# A fitted model's guesses for known or invented materials

| Compound | Space group | Theory | Result |
|---|---|---|---|
| Ba$_3$Ca$_3$S$_2$Se$_3$Te | P4mm | ML-HSE06 | electronic permittivity 4.88 |
| F$_{15}$Ga$_3$LuNaRb$_2$ | P2$_1$ | ML-r²SCAN | electronic permittivity by r2SCAN 2.08 |
| CaNiO$_2$ | P$\bar{1}$ | ML-r2SCAN+U and HSE06 | electronic permittivity 4.12 |
| Al$_2$O$_{16}$Si$_6$Sr | P2 | ML-HSE06 | electronic permittivity 2.39 |